* Pd₈AuAs₂ (C2/m): ML-r2SCAN meta-GGA heat of formation -0.27 eV per atom
* SrCr₂PbSe₄ (P-3m1): ML-r²SCAN+rVV10 heat of formation -1.02 eV per atom
* Ca₂Ni₉O₁₃ (C2/m): ML-r²SCAN+U heat of formation -1.44 eV per atom
* Al₅Si (R-3m): ML-r2SCAN meta-GGA heat of formation 0.11 eV per atom